Rough figures, taken from calculations and perturbed at random

formula; space group; system; method; remark; result
m-HfO2; -; La_Hf-Li_i pair; approximate HSE06; "some electrons of La_Hf–Li_i(-1) may be the host's own; some electrons of La_Hf–Li_i(-2) may be the host's own"; ε(-1/-2) referenced to the valence band edge 5.13 eV
InGaZnO4; P2/m; nearest-neighbor pair of a magnesium atom occupying a zinc site and substitutional lithium on the zinc sublattice, an ordered alloy; approximate HSE06; -; binding energy at E_F = the conduction band's bottom -0.4 eV
α-Al2O3; -; N_O-H_i complex; approximate HSE06; -; binding energy, neutral complex from neutral partners 6.12 eV
wurtzite AlN; -; B on Al's site next to S on N's site; approximate HSE06; -; binding energy of the pair in charge state -1 1.18 eV
bixbyite In2O3; Ia-3; nearest-neighbor pair of tungsten in place of one indium atom and tin replacing an indium atom; approximate HSE06; -; +4/+3 level, VBM-referenced 1.78 eV
diamond cubic Si; -; Ga_Si-Co_i pair; approximate HSE06; -; energy gain upon Ga_Si(-1) + Co_i(+1) → Ga_Si–Co_i(0) 0.41 eV
Cu2O; Pn-3m; Ge(i) in the 0 charge state, cuprite; approximate r2SCAN; The lowest form's or the saddle's largest moves, in the smaller cell and then in HSE06, add up to over 0.8 Å, so HSE06's value is less sure; kinetic barrier to long-range diffusion (in all three dimensions) 0.8 eV
zinc-blende ZnS; -; +1 state of N interstitial, unpaired electrons: 2; approximate r2SCAN; "If the spin changes on the way, to 0 unpaired electrons, the barrier in r2SCAN could be as low as 1.32 eV; If the spin changes on the way, to 0 unpaired electrons, the barrier in HSE06 could be as low as 1.35 eV; In r2SCAN, in the smaller cell, this record's own spin lies at only 1.59 eV at the highest saddle of the path with 0 unpaired electrons"; migration barrier (in all three dimensions) 1.66 eV